Values estimated by a neural network for real and hypothetical materials (not simulated directly).

crystal & method & remark & work of separation [J/m²] \\
\hline
tetragonal AgIn$_5$Se$_8$ (001) with a tetragonal SrO$_2$ (001) overlayer & ML-r²SCAN+rVV10 & this method failed a lab check & 0.37 \\
Im-3m Li(110) on Fd-3m MgCu2(100) & ML-r²SCAN+rVV10 & this method failed a lab check & 1.89 \\
tetragonal Ba$_2$HfS$_4$ (001) with a D03 Fe$_3$Si (110) overlayer & ML-r²SCAN+rVV10 & this method failed a lab check & 1.15 \\
R-3m PdCoO2(01-15) on R-3c IrF3(01-12) & ML-r²SCAN+rVV10 & this method failed a lab check & 1.88 \\
Pm-3m MgPd(110) on P63/mmc WSe2(0001) & ML-r²SCAN+rVV10 & this method failed a lab check & 0.67 \\
tetragonal CuGaS$_2$ (110) with a monoclinic La$_2$Si$_2$O$_7$ (011) overlayer & ML-r²SCAN+rVV10 & this method failed a lab check & 0.86 \\
P63/mmc MnSb(10-10) on Fd-3m Ge(100) & ML-r²SCAN+rVV10 & this method failed a lab check & 1.37 \\
P21/c La2Si2O7(001) on Pnma SrY2O4(100) & ML-r²SCAN+rVV10 & this method failed a lab check & 1.30 \\
Fm-3m TaC(100) on R-3m PdCoO2(01-12) & ML-r²SCAN+rVV10 & this method failed a lab check & 2.01 \\
Fm-3m Al(110) on Pm-3m BaSnO3(110) & ML-r²SCAN+rVV10 & this method failed a lab check & 2.25 \\
monoclinic Ba$_2$ZnO$_3$ (001) with a NaCl-type KI (100) overlayer & ML-r²SCAN+rVV10 & this method failed a lab check & 0.44 \\
P63/mmc BN(0001) on I-4 ZnIn2Se4(100) & ML-r²SCAN+rVV10 & this method failed a lab check & 0.19 \\
tetragonal CuGaTe$_2$ (103) with a hexagonal Nb$_5$N$_6$ (0001) overlayer & ML-r²SCAN+rVV10 & this method failed a lab check & 1.67 \\
P4/nmm PrSF(001) on Fm-3m ScAs(100) & ML-r²SCAN+rVV10 & this method failed a lab check & 1.01 \\
tetragonal AgInSe$_2$ (110) with a tetragonal AlGaAs$_2$ (100) [zincblende (110)] overlayer & ML-r²SCAN+rVV10 & this method failed a lab check & 1.27 \\
spinel Co3O4 (110)/rhombohedral LiCoO2 (10-14), lattice match 2 & ML-r²SCAN+rVV10 & this method failed a lab check & 1.63 \\
tetragonal CdZnTe$_2$ (001) [zincblende (100)] with a tetragonal BaAu$_2$O$_4$ (100) overlayer & ML-r²SCAN+rVV10 & this method failed a lab check & 1.54 \\
NbO$_2$ (100) (P4$_2$/mnm) with a H-phase Ti$_2$AlN (0001) overlayer & ML-r²SCAN+rVV10 & this method failed a lab check & 3.92 \\
trigonal ZrTe$_2$ (0001) with an orthorhombic ScAlN$_2$ (010) [wurtzite (10-10)] overlayer & ML-r²SCAN+rVV10 & this method failed a lab check & 0.71 \\
tetragonal NiF$_2$ (100) with an orthorhombic CaAg (111) overlayer & ML-r²SCAN+rVV10 & this method failed a lab check & 1.68 \\
rhombohedral Al$_2$O$_3$ (0001) with a B1 ThSe (100) overlayer & ML-r²SCAN+rVV10 & this method failed a lab check & 1.26 \\
bixbyite Gd$_2$O$_3$ (110) with a delafossite PtCoO$_2$ (01$\bar{1}$2) overlayer & ML-r²SCAN+rVV10 & this method failed a lab check & 1.31 \\
cubic BeS (110) with a monoclinic Ni$_3$Sn$_4$ (20$\bar{1}$) overlayer & ML-r²SCAN+rVV10 & this method failed a lab check & 0.57 \\
Pm-3n V3Sb(100) on Pbca HfO2(010), fit 2 & ML-r²SCAN+rVV10 & this method failed a lab check & 2.74 \\